formula & space group & case & theory & remark & result \\
\hline
PdCoO$_2$ in contact with H-terminated diamond(001) & - & - & ML-r2SCAN meta-GGA & - & interface energy -0.01 J/m² \\
monoclinic As$_2$Te$_3$(100) contacted by orthorhombic Ni$_2$Si(001) & - & - & ML-r2SCAN+rVV10 with HSE06 band edges & this method failed a lab check & electron barrier 0.26 eV \\
Fe$_2$GeS$_4$(112) slab & I$\bar{4}$, tetragonal & - & an ML model of the study of adsorption in HSE06+D4 (starting from r2SCAN's structures) & - & adsorption energy of CO by HSE06+D4 -0.80 eV \\
cubic BaSe(100) deposited on hexagonal WC(10$\bar{1}$0) & - & - & ML-r2SCAN+rVV10 & this method failed a lab check & work of separation 0.87 J/m² \\
monolayer GaSe on AuAl2(111) & - & - & ML-r2SCAN+rVV10 & - & unrelaxed work of separation 0.35 J/m² \\
CaZn7Ir8Rh8N6O42 & C2/c & - & ML-r2SCAN meta-GGA & without LO-TO splitting & highest zone-center phonon 1060 cm⁻¹ \\
Bi(0001) bonded to Si-terminated La$_2$SiO$_5$(010) (X1 oxyorthosilicate type) & - & - & ML-r2SCAN+rVV10 & this method failed a lab check & work of separation 0.35 J/m² \\
a-ZrO$_2$ covered by W$_3$Ni, with 4.5 interfacial O atoms per nm² & - & - & ML-r2SCAN meta-GGA & a learned potential made the glass; this method failed a lab check & effective work function 4.31 eV \\
BaAg$_2$SnSe$_4$ & Ama2, orthorhombic & - & ML-r2SCAN and r2SCAN+rVV10 & - & electronic permittivity 7.00 \\
Cu$_2$BeSiS$_4$ & I$\bar{4}$2m, tetragonal & phosphorus atom occupying a sulfur lattice site ($\mathrm{P_{S}}$), under the most favorable growth conditions for the defect & ML-r2SCAN with HSE06 band edges & further charges may be stable & formation energy with Fermi level in mid gap 0.74 eV \\
MgFe$_4$Ni$_3$O$_{10}$ & P1, triclinic & - & ML-r2SCAN+U & - & formation energy -1.68 eV per atom \\
In2MoO4(TeO3)2 & P21/c & Au on O's site & ML-HSE06 hybrid DFT & further charges may be stable & transition level above valence band (+1/0) 2.48 eV \\